Neither calculated nor measured, every value below is a machine-learned model's estimate of what the named method would find. Some random noise has been added.

In ML-predicted HSE06 hybrid DFT, the binding energy (positive if they attract) (between neutral defects) associated with the Br–Ca complex (BrSi–CaGe) in zinc-blende Si₀.₅Ge₀.₅ (alloy with ordered site occupancy) is 3.4 eV.
If ML-predicted HSE06 hybrid DFT is used for the selenium–yttrium complex (Se_Ge–Y_Ge) in zinc-blende Si0.5Ge0.5 (F-43m, an ordered alloy), the resulting binding energy of the complex (neutral pair from neutral constituents, positive = bound) is 1.6 eV.
Our ML-predicted HSE06 hybrid DFT estimate of the cumulative binding energy for a monovacancy with one Ga and three P substituted in its first shell in silicon-I (remark: all defects neutral) is about 6.62 eV.
The ML-predicted HSE06 hybrid DFT functional places the binding energy E_b for neutral pair from neutral constituents (energy cost of separating the pair) for a complex of substitutional Hf on the Si site and substitutional Y on the Ge site (HfSi–YGe) in zinc-blende Si₀.₅Ge₀.₅ (chemically ordered alloy) at about 2.51 eV.
At the ML-predicted HSE06 hybrid DFT level, the association energy (neutral defects, positive means attraction) for a defect pair of a substitutional Fe impurity and the Zn interstitial in Ge is 2.0 eV.
Here the pairing energy (positive means attraction) for neutral defects for a copper atom occupying a germanium lattice site adjacent to the boron interstitial in zinc-blende GeSi (long-range-ordered alloy) is given by ML-predicted HSE06 hybrid DFT as 3.5 eV.
What does ML-predicted HSE06 hybrid DFT give for the complex binding energy (energy released on pairing) for neutral pair from neutral constituents of Zn on Ge's site next to interstitial Pd in zinc-blende SiGe (F-43m, an ordered alloy)? 1.2 eV.
Using ML-predicted HSE06 hybrid DFT, we find that the incremental interstitial binding energy for one fluorine atom in an interstitial position trapped by a vacancy with one S on neighbouring lattice sites in α-Ge (remark: all defects neutral) is about 1.86 eV.
At the ML-predicted HSE06 hybrid DFT level, the association energy (positive means attraction) for neutral pair from neutral constituents for the Ru<sub>Ge</sub>-La<sub>Ge</sub> complex in zinc blende SiGe (an ordered alloy) is 1.0 eV.
The entry for the niobium-tungsten pair (Nb(Si)–W(i)) in zinc-blende SiGe (an ordered alloy) records the ML-predicted HSE06 hybrid DFT binding energy E_b for neutral defects (positive = bound) as 1.7 eV.
Density functional theory with ML-predicted HSE06 hybrid DFT puts the binding energy (positive if they attract) (between neutral defects) for the Ag_Si–Re_Si pair in elemental silicon (Si) at 0.44 eV.
For the binding energy of the complex (positive means attraction) for neutral defects for the W_Ge–Au_i complex in zinc-blende Si0.5Ge0.5 (alloy with ordered site occupancy), the ML-predicted HSE06 hybrid DFT value is 1.2 eV.
